Surrogate-model predictions

Q: What does ML-r2SCAN+rVV10 give for Cu(111)/MgSiN2(100) (remark: this method failed its lab check)?
A: The work of interfacial separation per unit area is 1.84 J/m^2.

Q: What does ML-r2SCAN+rVV10 give for a perovskite Ti3AlC(110)/tetragonal CoGa3(100) stack?
A: The interface separation energy is 3.96 J/m^2.

Task: estimate the ML-r2SCAN+rVV10 result for an orthorhombic Ru2Si(100)/hexagonal YGa2(0001) stack.
Answer: interface separation energy 4.17 J/m^2

Q: What does ML-r2SCAN+rVV10 give for a hexagonal V2AlC(0001)/hexagonal Zn(0001) stack?
A: The interface separation energy is 3.27 J/m^2.

Task: estimate the ML-r2SCAN+rVV10 result for Im-3m Fe(110) on Pm-3m Pd3Sn(100).
Answer: interface separation energy 3.87 J/m^2

Task: estimate the ML-r2SCAN+rVV10 result for P42/mnm CrO2(110) on P-3m1 CaCd2As2(0001) (remark: this method failed a lab check: work of separation).
Answer: interface separation energy 1.09 J/m^2

Task: estimate the ML-r2SCAN+rVV10 result for a fcc Pt(110)/hexagonal HfB2(10-11) stack.
Answer: interface separation energy 4.75 J/m^2

Q: What does ML-r2SCAN+rVV10 give for a cubic Cu3Au(100)/bcc Mo(111) stack?
A: The interface separation energy is 3.94 J/m^2.

Q: What does ML-r2SCAN+rVV10 give for I4/mmm NbGa3(001) on Pnma SrZrO3(010) (remark: this method failed a lab check: work of separation)?
A: The interface separation energy is 1.28 J/m^2.

Task: estimate the ML-r2SCAN+rVV10 result for a rhombohedral B6P(01-12)/orthorhombic CuSbS2(001) stack.
Answer: interface separation energy 1.93 J/m^2

Task: estimate the ML-r2SCAN+rVV10 result for a cubic LaAlO3(100)/hexagonal MgTe(11-20) stack.
Answer: interface separation energy 0.95 J/m^2

Q: What does ML-r2SCAN+rVV10 give for a cubic LaMg(110)/orthorhombic Ni2Ge(101) stack?
A: The interface separation energy is 2.76 J/m^2.

Task: estimate the ML-r2SCAN+rVV10 result for an orthorhombic RuB2(100)/orthorhombic SrSi6N8(010) stack (remark: this method failed a lab check: work of separation).
Answer: interface separation energy 2.92 J/m^2

Q: What does ML-r2SCAN+rVV10 give for P63/mmc Zr2InN(0001) on P63/mmc Sm(0001)?
A: The interface separation energy is 2.84 J/m^2.

Task: estimate the ML-r2SCAN+rVV10 result for a cubic Ca(100)/rhombohedral NaYS2(10-14) stack (remark: this method failed a lab check: work of separation).
Answer: interface separation energy 0.99 J/m^2

Task: estimate the ML-r2SCAN+rVV10 result for Im-3m Nb(110) on P63/mmc Ti3Al(10-10).
Answer: interface separation energy 4.08 J/m^2

Q: What does ML-r2SCAN+rVV10 give for a CsCl-type TlCl(100)/cubic NaCl(110) stack?
A: The interface separation energy is 0.25 J/m^2.

Q: What does ML-r2SCAN+rVV10 give for a fcc Rh(111)/antifluorite Mg2Si(110) stack (remark: this method failed a lab check: work of separation)?
A: The interface separation energy is 3.42 J/m^2.

Q: What does ML-r2SCAN+rVV10 give for Fm-3m Co2FeAl(110) on Fd-3m LaPt2(100)?
A: The interface separation energy is 3.18 J/m^2.

Task: estimate the ML-r2SCAN+rVV10 result for a fcc Pd(100)/cubic ZnSe(110) stack (remark: this method failed a lab check: work of separation).
Answer: interface separation energy 1.88 J/m^2

Task: estimate the ML-r2SCAN+rVV10 result for a cubic GeTe(110)/rhombohedral RbDyO2(10-14) stack.
Answer: interface separation energy 0.5 J/m^2

Task: estimate the ML-r2SCAN+rVV10 result for a monoclinic Ga2O3(100)/cubic GeTe(111) stack.
Answer: interface separation energy 0.34 J/m^2

Task: estimate the ML-r2SCAN+rVV10 result for a fcc Co(111)/tetragonal PdS(101) stack (remark: this method failed a lab check: work of separation).
Answer: interface separation energy 2.3 J/m^2

Q: What does ML-r2SCAN+rVV10 give for a bcc Mo(110)/cubic NiAl(111) stack?
A: The interface separation energy is 4.28 J/m^2.